Calculated results with some random noise added

- sinoite (Si₂N₂O), N vacancy adjacent to a F atom occupying an O lattice site: approximate HSE06 (remark: F_O–v_N can rearrange into a lower defect) transition level ε(1-/2-) measured from the VBM 5.51 eV
- wurtzite GaN, H at an interstitial site adjacent to F at an interstitial site: approximate HSE06 (remark: F_i–H_i can rearrange into a lower defect; F_i can rearrange into a lower defect) pair binding energy for Fᵢ¹⁻ + Hᵢ¹⁺ ⇌ (Fᵢ–Hᵢ)⁰ (isolated defects minus complex) 1.18 eV
- monoclinic ZrO₂ [P2₁/c], H at an interstitial site adjacent to a Zr vacancy: approximate HSE06 (remark: the host may rearrange around v_Zr–H_i(0)) transition level ε(0/3-) measured from the VBM 2.32 eV
- InGaZnO4 [P2/m], Li on Zn's site next to a vacancy of O, an ordered alloy: approximate HSE06 transition level ε(1+/1-) measured from the VBM 2.77 eV
- Cu₂O [Pn3̄m], migration of the Ni interstitial, cuprite, singly positive, unpaired electrons: 1: approximate r²SCAN 3D migration barrier 0.71 eV
- cubic GaAs, Li at an interstitial site adjacent to a Be atom occupying a Ga lattice site: approximate HSE06 pair binding energy for Fermi energy at the conduction band edge (isolated defects minus complex) 0.49 eV
- Al₂O₃ [R3̄c], migration of the Na interstitial, corundum, singly positive: approximate HSE06 barrier to migration along the (0 0 1) plane 2.78 eV
- CdTe [F4̄3m], diffusion of Cd-site In via Cd vacancies, zinc-blende, singly negative: approximate r²SCAN 3D migration barrier 1.16 eV
- monoclinic HfO2 [P21/c], C on O's site next to Sr on Hf's site: approximate HSE06 (remark: the host may rearrange around C_O–Sr_Hf(+1)) transition level ε(1+/1-) measured from the VBM 3.7 eV
- MgO [Fm3̄m], Mg vacancy adjacent to an Al atom occupying a Mg lattice site: approximate HSE06 pair binding energy for Al_{Mg}¹⁺ + V_{Mg}¹⁺ ⇌ (Al_{Mg}–V_{Mg})²⁺ (isolated defects minus complex) 0.25 eV
- beta-Si₃N₄, C atom occupying a N lattice site adjacent to a C atom occupying a N lattice site: approximate HSE06 pair binding energy for C_{N}¹⁻ + C_{N}¹⁻ ⇌ (C_{N}–C_{N})²⁻ (isolated defects minus complex) -0.76 eV
- hexagonal BN, C atom occupying a N lattice site adjacent to an Al atom occupying a B lattice site: approximate HSE06 pair binding energy for Al_{B}⁰ + C_{N}¹⁺ ⇌ (Al_{B}–C_{N})¹⁺ (isolated defects minus complex) 0.58 eV
- c-Si, C at an interstitial site adjacent to a substitutional P dopant: approximate HSE06 transition level ε(0/1-) measured from the VBM 0.88 eV
- bixbyite In₂O₃ [Ia3̄], Ge atom occupying an In lattice site adjacent to a Ga atom occupying an In lattice site: approximate HSE06 pair binding energy for Ga_{In}⁰ + Ge_{In}¹⁺ ⇌ (Ga_{In}–Ge_{In})¹⁺ (isolated defects minus complex) -0.06 eV
- cubic BAs [F-43m], Si on B's site next to Si on B's site: approximate HSE06 transition level ε(2+/1+) measured from the VBM 1.41 eV
- zinc-blende GaSb [F-43m], Zn on Ga's site next to Zn on Ga's site: approximate HSE06 pair binding energy for Fermi energy at the conduction band edge (isolated defects minus complex) -0.51 eV